## hexagonal Au$_{3}$K$_{2}$O$_{8}$Si$_{4}$ [P6/mmm, No. 191], neutral vacant K site (Va$_{\mathrm{K}}$), K-rich growth conditions
ML-DFT-r2SCAN results
formation energy E$_{f}$: 3.18 eV

## Ca2HfO4 [Pbca], neutral O vacancy, O-rich
ML-DFT-r2SCAN results
formation energy E$_{f}$: 7.00 eV

## hexagonal AlC$_{2}$Zr$_{3}$ [P6$_{3}$/mmc, No. 194], neutral vacant Al site (Va$_{\mathrm{Al}}$), Al-rich growth conditions
ML-DFT-r2SCAN results
formation energy E$_{f}$: 2.58 eV

## CsK2AgO2 [I4/mmm], neutral K vacancy, K-rich
ML-r2SCAN+rVV10 results
formation energy E$_{f}$: 2.53 eV